Machine-learning estimates, not calculations

According to estimated r2SCAN+rVV10, a tetragonal Pt₂Si (101)/orthorhombic KAuO₂ (001) junction (remark: this method failed a lab check: work of separation) has a work of separation of 0.49 J/m².
According to estimated r2SCAN+rVV10, a cubic K (111)/trigonal SnSe₂ (0001) junction (remark: this method failed a lab check: work of separation) has a work of separation of 1.09 J/m².
At the estimated r2SCAN+rVV10 level, a trigonal TiTe₂ (0001)/cubic KBr (100) junction (remark: this method failed a lab check: work of separation) shows a work of separation of 0.2 J/m².
According to estimated r2SCAN+rVV10, Pnma SrNbO3(101) on Pnma Ir2Si(100) has a work of separation of 3.34 J/m².
According to estimated r2SCAN+rVV10, a cubic HfW₂ (110)/rhombohedral Ni₃Se₂ (011̄2) junction has a work of separation of 3.81 J/m².
According to estimated r2SCAN+rVV10, Pnma BeAl2O4(101) on P63mc ZnO(11-20) has a work of separation of 1.62 J/m².
At the estimated r2SCAN+rVV10 level, a rhombohedral RbTbS₂ (101̄4)/trigonal SrMg₂As₂ (101̄1) junction shows a work of separation of 0.69 J/m².
According to estimated r2SCAN+rVV10, a hexagonal ZrB₂ (101̄1)/orthorhombic Cu₂SnTe₃ (010) junction has a work of separation of 1.68 J/m².
At the estimated r2SCAN+rVV10 level, a rhombohedral Bi (0001)/rhombohedral RbYS₂ (101̄4) junction (remark: this method failed a lab check: work of separation) shows a work of separation of 0.32 J/m².
According to estimated r2SCAN+rVV10, a cubic TaN (100)/hexagonal Nb₄AlC₃ (0001) junction has a work of separation of 3.65 J/m².
According to estimated r2SCAN+rVV10, a cubic Co₂FeAl (100)/orthorhombic LiC (101) junction (remark: this method failed a lab check: work of separation) has a work of separation of 2.35 J/m².
According to estimated r2SCAN+rVV10, P63/mmc Hf(0001) on R32 Ni3S2(10-11) has a work of separation of 3.66 J/m².
At the estimated r2SCAN+rVV10 level, a cubic RuAl (100)/orthorhombic Ti₉Se₂ (010) junction shows a work of separation of 4.81 J/m².
At the estimated r2SCAN+rVV10 level, a cubic RbAu (110)/cubic Ge (100) junction shows a work of separation of 1.27 J/m².
At the estimated r2SCAN+rVV10 level, a monoclinic LuNbO₄ (110)/cubic Na₃OCl (100) junction shows a work of separation of 1.69 J/m².
At the estimated r2SCAN+rVV10 level, a cubic GaSb (110)/cubic Si (110) junction shows a work of separation of 1.61 J/m².